Surrogate-model predictions

orthorhombic Ti3B4 (001)/tetragonal HfH2 (101) stack by surrogate r2SCAN+rVV10 -> work of separation 3.02 J/m^2
orthorhombic AlGaN2 (010) [wurtzite (10-10)]/trigonal La2O2S (01-11) stack by surrogate r2SCAN+rVV10 -> work of separation 1.04 J/m^2
B2 HoRh (110)/cubic Ta3Al2C (100) stack by surrogate r2SCAN+rVV10 -> work of separation 3.54 J/m^2
cubic TiN (100)/cubic LaP (100) stack by surrogate r2SCAN+rVV10 (remark: this method failed a lab check: work of separation) -> work of separation 0.98 J/m^2
cubic LaRu2 (111)/wurtzite-derived Mg2PN3 (100) stack by surrogate r2SCAN+rVV10 (remark: this method failed a lab check: work of separation) -> work of separation 1.62 J/m^2
Cd(0001) on AlF3(10−10) (rhombohedral trifluoride structure) by surrogate r2SCAN+rVV10 (remark: this method failed a lab check: a work of adhesion's change between two substrates) -> work of separation 0.24 J/m^2
rhombohedral Bi (01-12)/trigonal HfSe2 (0001) stack by surrogate r2SCAN+rVV10 (remark: this method failed a lab check: work of separation) -> work of separation 0.3 J/m^2
L12 NbIr3 (111)/hexagonal NbB2 (0001) stack by surrogate r2SCAN+rVV10 -> work of separation 5.86 J/m^2
hexagonal La (0001)/monoclinic Co2Al9 (101) stack by surrogate r2SCAN+rVV10 -> work of separation 2.94 J/m^2
Fm-3m Au(110) on P21/c SrBiO3(010) by surrogate r2SCAN+rVV10 (remark: this method failed a lab check: work of separation) -> work of separation 1.34 J/m^2
tetragonal Nb3Si2 (110)/cubic Ta3Al2C (110) stack by surrogate r2SCAN+rVV10 -> work of separation 5.42 J/m^2
P42/mnm ZnF2(100) on Fm-3m NaI(110) by surrogate r2SCAN+rVV10 -> work of separation 0.64 J/m^2
orthorhombic KO (010)/olivine-type Ca2GeO4 (101) stack by surrogate r2SCAN+rVV10 -> work of separation 1.04 J/m^2
Pm-3m CuAu3(111) on Pm-3m SrTl(111) by surrogate r2SCAN+rVV10 -> work of separation 1.96 J/m^2
fcc Ag (110)/cubic K2SnCl6 (111) stack by surrogate r2SCAN+rVV10 (remark: this method failed a lab check: work of separation) -> work of separation 0.53 J/m^2
hexagonal LaGa2 (0001)/TiSi2 (010) (Cmcm) stack by surrogate r2SCAN+rVV10 -> work of separation 3.01 J/m^2
tetragonal Mo5Si3 (110)/cubic FeCo (110) stack by surrogate r2SCAN+rVV10 -> work of separation 4.45 J/m^2
Fm-3m NiSi2(110) on F-43m BAs(110) by surrogate r2SCAN+rVV10 (remark: this method failed a lab check: work of separation) -> work of separation 1.88 J/m^2
Pm-3m LaSn3(100) on I4/mmm Ba4As2O(101) by surrogate r2SCAN+rVV10 (remark: this method failed a lab check: work of separation) -> work of separation 0.99 J/m^2
F-43m HoNiSb(110) on Pnma SnSe(100) by surrogate r2SCAN+rVV10 -> work of separation 1.06 J/m^2
hexagonal Ti2AlC (0001)/trigonal IrGe4 (0001) stack by surrogate r2SCAN+rVV10 -> work of separation 4.24 J/m^2
cubic YZn (110)/cubic V3Sn (100) stack by surrogate r2SCAN+rVV10 -> work of separation 2.79 J/m^2
orthorhombic FeAl3Si2 (001)/tetragonal Cs2HgO2 (001) stack by surrogate r2SCAN+rVV10 (remark: this method failed a lab check: work of separation) -> work of separation 1.8 J/m^2
orthorhombic LaOS (201)/cubic PbS (100) stack by surrogate r2SCAN+rVV10 -> work of separation 0.68 J/m^2
cubic SrSe (100)/cubic Lu2O3 (100) stack by surrogate r2SCAN+rVV10 -> work of separation 0.88 J/m^2
hexagonal HfB2 (10-11)/cubic SrS (100) stack by surrogate r2SCAN+rVV10 (remark: this method failed a lab check: work of separation) -> work of separation 0.98 J/m^2
tetragonal Zr5Te4 (110)/cubic TaN (100) stack by surrogate r2SCAN+rVV10 -> work of separation 1.31 J/m^2
tetragonal Zr3Si (110)/bcc W (110) stack by surrogate r2SCAN+rVV10 -> work of separation 4.62 J/m^2
TaN (10-11) (P-6m2)/rhombohedral GeSb2Te4 (0001) stack by surrogate r2SCAN+rVV10 (remark: this method failed a lab check: work of separation) -> work of separation 2.09 J/m^2
cubic Cu3VS4 (100)/CdSb-type ZnAs (001) stack by surrogate r2SCAN+rVV10 -> work of separation 0.75 J/m^2
cubic LuPd (110)/tetragonal AgYTe2 (100) stack by surrogate r2SCAN+rVV10 (remark: this method failed a lab check: work of separation) -> work of separation 1.39 J/m^2
cubic HoTl (111)/hexagonal Pt2B (0001) stack by surrogate r2SCAN+rVV10 -> work of separation 3.3 J/m^2